These calculated values have been blurred a little, so none is exact.

Approximate r²SCAN complex binding energy for N_Si^{-} + Sb_Si^{+} → (N_Si–Sb_Si)^{0} (energy released on pairing) for the nitrogen-antimony pair (N_Si–Sb_Si) in diamond cubic Si: about 1.36 eV.
The approximate r²SCAN result for the complex binding energy for La_Ca^{-} + Y_Ca^{+} → (La_Ca–Y_Ca)^{0} (energy released on pairing) of the lanthanum-yttrium pair (La_Ca–Y_Ca) in cubic CaF2 (remark: the host may rearrange around La_Ca–Y_Ca(0); the host may rearrange around La_Ca(-1)) is 0.76 eV.
Estimated complex binding energy for As_N^{+} + O_N^{+} → (As_N–O_N)^{2+} (energy released on pairing) for the arsenic-oxygen pair (As_N–O_N) in wurtzite GaN (P6_3mc) (approximate r²SCAN): about -0.15 eV.
The entry for the phosphorus-vacancy pair (P_Si–V_C) in 4H-SiC records the approximate HSE complex binding energy for P_Si^{+} + V_C^{-} → (P_Si–V_C)^{0} (energy released on pairing) as about 1.62 eV.
Question: For a vacancy of O next to a vacancy of Sn in alpha-SnO (P4/nmm), what is the complex binding energy for EF at the VBM (energy released on pairing) in approximate HSE? Answer: 1.58 eV.
Note on the carbon-vacancy pair (C_Si–V_Si) in β-Si3N4 (remark: the host may rearrange around C_Si–v_Si(-2); C_Si–v_Si can rearrange into a lower defect; v_Si can rearrange into a lower defect): complex binding energy for C_Si^{0} + V_Si^{2-} → (C_Si–V_Si)^{2-} (energy released on pairing) with approximate PBE0 is 1.30 eV.
Question: For the magnesium-silicon pair (Mg_Al–Si_Al) in θ-Al2O3 (C2/m), what is the complex binding energy for EF at the VBM (energy released on pairing) in approximate HSE? Answer: 0.27 eV.
Next is a vacancy of Hf next to interstitial H in monoclinic HfO2 (P21/c) (remark: the host may rearrange around v_Hf–H_i(-5); v_Hf–H_i(-5) may not be converged; v_Hf(-4) may not be converged), where approximate HSE puts the complex binding energy for V_Hf^{4-} + H_i^{-} → (V_Hf–H_i)^{5-} (energy released on pairing) at about 0.39 eV.
Within approximate HSE, the complex binding energy for EF at the VBM (energy released on pairing) for the boron-silicon pair (B_Ga–Si_As) in zinc-blende GaAs (remark: B_Ga–Si_As(-1) can rearrange into a lower defect) comes to 0.3 eV.
